Formula & Symmetry & Case & Method & Result \\
\hline
Tl$_{2}$HfF$_{6}$ & P$\bar{6}$2m & 300 K & ML-r2SCAN & isotopically pure lattice thermal conductivity 0.74 W/(m K) \\
ordered InTe$_{0.5}$Se$_{0.5}$ & P$\bar{6}$m2 & - & ML-r2SCAN+rVV10 & mean lattice thermal conductivity with one isotope of each element at 300 K by the Boltzmann equation in r2SCAN 5.5 W/(m K) \\
YSc3Ta4O16 & Cc & at 300 K & ML-r2SCAN & isotopically pure lattice thermal conductivity 2.61 W/(m K) \\
GdLu$_{3}$S$_{6}$ & P2$_{1}$/m & - & ML-r2SCAN+rVV10 & mean lattice thermal conductivity with one isotope of each element at 300 K by the Boltzmann equation in r2SCAN 3.6 W/(m K) \\
Rb3PuF6 & P21/c & at 300 K & ML-r2SCAN+U & isotopically pure lattice thermal conductivity 0.67 W/(m K) \\
ZnCd$_{2}$S$_{3}$ & Cmc2$_{1}$ & - & ML-r2SCAN+rVV10 & mean lattice thermal conductivity with one isotope of each element at 300 K by the Boltzmann equation in r2SCAN 8.1 W/(m K) \\
AgHgMnSbSe$_{4}$ & I$\bar{4}$ & 300 K & ML-r2SCAN+rVV10 & isotopically pure lattice thermal conductivity 0.37 W/(m K) \\
orthorhombic RuReSiO8 & C2221 & at a temperature of 300 K & ML-r2SCAN & isotopically pure lattice thermal conductivity 4.0 W/(m K) \\
Ba$_{2}$ZnO$_{2}$Te & P3 & 300 K & ML-r2SCAN & isotopically pure lattice thermal conductivity 2.17 W/(m K) \\
Mg$_{2}$InSbN$_{4}$ & I$\bar{4}$ & temperature: 300 & ML-r2SCAN+rVV10 & mean lattice thermal conductivity with one isotope of each element at 300 K by the Boltzmann equation in r2SCAN 50 W/(m K) \\
MgMnF$_{6}$ & R$\bar{3}$ & 300 K & ML-r2SCAN+U & isotopically pure lattice thermal conductivity 8.5 W/(m K) \\
Ba$_{6}$TeSe$_{2}$S$_{3}$ & C2/m & 300 K & ML-r2SCAN+rVV10 & isotopically pure lattice thermal conductivity 3.4 W/(m K) \\
HgGa$_{2}$O$_{4}$ & P2$_{1}$/m & - & ML-r2SCAN & mean lattice thermal conductivity with one isotope of each element at 300 K by the Boltzmann equation in r2SCAN 7.5 W/(m K) \\
Na$_{2}$BiSbS$_{4}$ & P2/m & - & ML-r2SCAN & mean lattice thermal conductivity with one isotope of each element at 300 K by the Boltzmann equation in r2SCAN 1.38 W/(m K) \\
Ba$_{2}$MnMoF$_{12}$ & Pccm & 300 K & ML-r2SCAN+U & isotopically pure lattice thermal conductivity 0.84 W/(m K) \\
ordered Al$_{4}$ZnTe$_{0.5}$Se$_{0.5}$As$_{4}$ & P$\bar{1}$ & temperature: 300 & ML-r2SCAN & mean lattice thermal conductivity with one isotope of each element at 300 K by the Boltzmann equation in r2SCAN 17.9 W/(m K) \\
ordered Mg$_{0.6}$Cd$_{0.4}$O & P2$_{1}$/m & 300 K & ML-r2SCAN & isotopically pure lattice thermal conductivity 6.1 W/(m K) \\
strontium scandate (SrSc$_{2}$O$_{4}$) & Cmcm & - & ML-r2SCAN & mean lattice thermal conductivity with one isotope of each element at 300 K by the Boltzmann equation in r2SCAN 8.9 W/(m K) \\
K2Mg3In6Hg6S19 & Cc & temperature: 300 & ML-r2SCAN & mean lattice thermal conductivity with one isotope of each element at 300 K by the Boltzmann equation in r2SCAN 0.42 W/(m K) \\
LaZnF5 & C2/c & at 300 K & ML-r2SCAN & isotopically pure lattice thermal conductivity 1.73 W/(m K) \\
ordered ZnSnSb$_{0.5}$P$_{1.5}$ & C2 & 300 K & ML-r2SCAN+rVV10 & isotopically pure lattice thermal conductivity 20.9 W/(m K) \\
CsVAs$_{2}$S$_{7}$ & C2 & 300 K & ML-r2SCAN & isotopically pure lattice thermal conductivity 0.51 W/(m K) \\
Nb$_{2}$Ni$_{2}$Mo$_{2}$O$_{13}$ & P$\bar{1}$ & temperature: 300 & ML-r2SCAN & mean lattice thermal conductivity with one isotope of each element at 300 K by the Boltzmann equation in r2SCAN 3.4 W/(m K) \\
ordered SnZnSe$_{0.5}$S$_{1.5}$ & C2 & - & ML-r2SCAN+rVV10 & mean lattice thermal conductivity with one isotope of each element at 300 K by the Boltzmann equation in r2SCAN 3.05 W/(m K) \\
Na3NbSe4 & P-43m & temperature: 300 & ML-r2SCAN & mean lattice thermal conductivity with one isotope of each element at 300 K by the Boltzmann equation in r2SCAN 0.59 W/(m K) \\
Ba$_{2}$Ca(BO$_{3}$)$_{2}$ & P1 & 300 K & ML-r2SCAN & isotopically pure lattice thermal conductivity 1.54 W/(m K) \\
BiGaInSe$_{4}$ & P1 & 300 K & ML-r2SCAN+rVV10 & isotopically pure lattice thermal conductivity 1.18 W/(m K) \\
PdP$_{2}$S$_{6}$ & P1 & 300 K & ML-r2SCAN+rVV10 & isotopically pure lattice thermal conductivity 7.9 W/(m K) \\
SrMn$_{2}$P$_{2}$ & I4/mmm & 300 K & ML-r2SCAN & isotopically pure lattice thermal conductivity 5.1 W/(m K) \\
Ca$_{2}$SiSe$_{4}$ & P2$_{1}$/c & - & ML-r2SCAN & mean lattice thermal conductivity with one isotope of each element at 300 K by the Boltzmann equation in r2SCAN 0.70 W/(m K) \\
K2Rb2LaBiF12 & P-31c & at 300 K & ML-r2SCAN & isotopically pure lattice thermal conductivity 0.65 W/(m K) \\
orthorhombic gadolinium orthochromite & - & 300 K & ML-r2SCAN+U & isotopically pure lattice thermal conductivity 9.3 W/(m K) \\